crystal & theory & remark & result \\
\hline
BaTi$_{0.75}$Ge$_{0.25}$O$_{3}$/La$_{0.5}$Y$_{0.5}$ScO$_{3}$ interface (substrate: SrHf$_{0.25}$Ti$_{0.75}$O$_{3}$(001)) & an ML model of a dielectric-dependent hybrid + spin-orbit coupling & this method failed a lab check & conduction band offset of La$_{0.5}$Y$_{0.5}$ScO$_{3}$ with respect to BaTi$_{0.75}$Ge$_{0.25}$O$_{3}$ 2.88 eV \\
BaHf$_{0.25}$Sn$_{0.75}$O$_{3}$/Ba$_{0.5}$Sr$_{0.5}$HfO$_{3}$ interface (substrate: BaHf$_{0.25}$Sn$_{0.75}$O$_{3}$(001)) & an ML model of a dielectric-dependent hybrid + spin-orbit coupling & this method failed a lab check & conduction band offset of Ba$_{0.5}$Sr$_{0.5}$HfO$_{3}$ with respect to BaHf$_{0.25}$Sn$_{0.75}$O$_{3}$ 1.60 eV \\
PbTiO$_{3}$/BaTiO$_{3}$ interface (substrate: SrTiO$_{3}$(001)) & an ML model of a dielectric-dependent hybrid + spin-orbit coupling & this method failed a lab check & conduction band offset of BaTiO$_{3}$ with respect to PbTiO$_{3}$ -0.05 eV \\
β-Al$_{1.5}$In$_{0.5}$O$_{3}$/β-Al$_{0.25}$In$_{0.25}$Ga$_{1.5}$O$_{3}$ interface (substrate: β-Ga$_{2}$O$_{3}$(001)) & an ML model of a dielectric-dependent hybrid + spin-orbit coupling & this method failed a lab check & conduction band offset of β-Al$_{0.25}$In$_{0.25}$Ga$_{1.5}$O$_{3}$ with respect to β-Al$_{1.5}$In$_{0.5}$O$_{3}$ -0.77 eV \\
β-Al$_{0.75}$In$_{0.5}$Ga$_{0.75}$O$_{3}$/β-Al$_{0.75}$In$_{0.25}$GaO$_{3}$ interface (substrate: β-Al$_{1.25}$In$_{0.25}$Ga$_{0.5}$O$_{3}$(010)) & an ML model of a dielectric-dependent hybrid + spin-orbit coupling & this method failed a lab check & conduction band offset of β-Al$_{0.75}$In$_{0.25}$GaO$_{3}$ with respect to β-Al$_{0.75}$In$_{0.5}$Ga$_{0.75}$O$_{3}$ 0.61 eV \\
BiSc$_{0.75}$In$_{0.25}$O$_{3}$/AgNbO$_{3}$ interface (substrate: SrTiO$_{3}$(001)) & an ML model of a dielectric-dependent hybrid + spin-orbit coupling & this method failed a lab check & conduction band offset of AgNbO$_{3}$ with respect to BiSc$_{0.75}$In$_{0.25}$O$_{3}$ -1.41 eV \\
Sr$_{0.5}$Pb$_{0.5}$TiO$_{3}$/CaSnO$_{3}$ interface (substrate: LaYO$_{3}$(001)) & an ML model of a dielectric-dependent hybrid + spin-orbit coupling & this method failed a lab check & conduction band offset of CaSnO$_{3}$ with respect to Sr$_{0.5}$Pb$_{0.5}$TiO$_{3}$ 0.06 eV \\
Ba$_{0.5}$Sr$_{0.5}$Zr$_{0.25}$Sn$_{0.75}$O$_{3}$/PbSnO$_{3}$ interface (substrate: LaScO$_{3}$(001)) & an ML model of a dielectric-dependent hybrid + spin-orbit coupling & this method failed a lab check & conduction band offset of PbSnO$_{3}$ with respect to Ba$_{0.5}$Sr$_{0.5}$Zr$_{0.25}$Sn$_{0.75}$O$_{3}$ -0.97 eV \\
BiGaO$_{3}$/KNb$_{0.5}$Sb$_{0.5}$O$_{3}$ interface (substrate: KTaO$_{3}$(001)) & an ML model of a dielectric-dependent hybrid + spin-orbit coupling & this method failed a lab check & conduction band offset of KNb$_{0.5}$Sb$_{0.5}$O$_{3}$ with respect to BiGaO$_{3}$ 0.38 eV \\
β-Al$_{1.25}$Ga$_{0.75}$O$_{3}$/β-Al$_{1.5}$Ga$_{0.5}$O$_{3}$ interface (substrate: β-Ga$_{2}$O$_{3}$(010)) & an ML model of a dielectric-dependent hybrid + spin-orbit coupling & this method failed a lab check & conduction band offset of β-Al$_{1.5}$Ga$_{0.5}$O$_{3}$ with respect to β-Al$_{1.25}$Ga$_{0.75}$O$_{3}$ 0.18 eV \\
β-In$_{0.25}$Ga$_{1.75}$O$_{3}$/β-Al$_{1.5}$Ga$_{0.5}$O$_{3}$ interface (substrate: β-Ga$_{2}$O$_{3}$(001)) & an ML model of a dielectric-dependent hybrid + spin-orbit coupling & this method failed a lab check & conduction band offset of β-Al$_{1.5}$Ga$_{0.5}$O$_{3}$ with respect to β-In$_{0.25}$Ga$_{1.75}$O$_{3}$ 1.42 eV \\
β-Al$_{1.5}$Ga$_{0.5}$O$_{3}$/β-Ga$_{2}$O$_{3}$ interface (substrate: β-In$_{0.25}$Ga$_{1.75}$O$_{3}$(010)) & an ML model of a dielectric-dependent hybrid + spin-orbit coupling & this method failed a lab check & conduction band offset of β-Ga$_{2}$O$_{3}$ with respect to β-Al$_{1.5}$Ga$_{0.5}$O$_{3}$ -1.40 eV \\